## In0.3125Ga0.6875As/Zn0.8125Cd0.1875Se on In0.375Al0.625As(001)
ML-HSE06 + SOC results
remark: this method failed a lab check
E_v(In₀.₃₁₂₅Ga₀.₆₈₇₅As) - E_v(Zn₀.₈₁₂₅Cd₀.₁₈₇₅Se): 0.84 eV

## Bi₆ZrO₁₂(011̄2) surface [R3̄]
ML-r2SCAN+rVV10 results
surface energy σ: 0.47 J/m²

## CsOH [Pnma], N on the O site, under the most favorable growth conditions for the defect
ML-r2SCAN with HSE06 band edges results
remark: further charges may be stable
defect formation energy with E_F halfway between the VBM and CBM: 2.24 eV

## MgHfN₂ [I4₁/amd], C on the N site
ML-HSE06 results
remark: further charges may be stable
acceptor level (0/−1) above E_v: 0.53 eV

## Ba₂GeTe₄(100) surface [Ama2], from the bulk band edges
ML-r2SCAN+rVV10 results
VBM depth below vacuum: 4.48 eV

## a-Ta₂₀.₁Ba₁₂.₃Si₁.₇O₆₅.₉
ML-r2SCAN results
remark: a learned potential made the glass
zero-frequency dielectric constant: 14.5

## Ti₃Rh₂Au [P4/mmm]
ML-r2SCAN results
bulk modulus B_0: 179 GPa

## Pnma IrSi(101) covered by P4₂/mnm TiO₂(100)
ML-r2SCAN+rVV10 results
remark: this method failed a lab check
interface separation energy: 1.18 J/m²